Surrogate-model predictions for materials that may not exist (not calculations)

When Pa₃Tl₆Co₂Sn₄H₃S₁₈ [P4/mmm, tetragonal] is calculated with ML-r²SCAN+rVV10, the predicted band gap is 0.48 eV.
When HTaO₃ [Pna2₁, orthorhombic] is calculated with ML-r²SCAN+rVV10, the predicted band gap is 3.66 eV.
We ran ML-DFT (r2SCAN) on ZrGaFe₂Ir₁₀Ru₂ [Cm, monoclinic] and found that its predicted band gap is 0.00 eV.
When Y4Ir7Hf6 [Im-3m] is calculated with ML-DFT (r2SCAN), the predicted band gap is 0.00 eV.
We ran ML-DFT (r2SCAN) on Sc₁₁B₂Mo₃C₉ [Pmc2₁, orthorhombic] and found that its predicted band gap is 0.00 eV.
We ran ML-r²SCAN+rVV10 on CsGaN9Te2 [P-4m2] and found that its predicted band gap is 0.00 eV.
When S₄GaSb₂ [I4/mcm, tetragonal] is calculated with ML-DFT (r2SCAN), the predicted band gap is 0.00 eV.
When ZnMn₂SnO₆ [F4̄3m, cubic] is calculated with ML-r²SCAN+U+rVV10, the predicted band gap is 0.49 eV.